# Predictions of a model fitted to DFT (not calculations)

Task: estimate the ML-r2SCAN result for amorphous SiO₂ covered by Mo₃Cu (remark: a learned potential made the glass).
Answer: unrelaxed interfacial separation energy per unit area 1.14 J m-2